- CoBO2 (100) surface (space group I-42d): ML-DFT (r2SCAN) specific surface energy 0.68 J/m²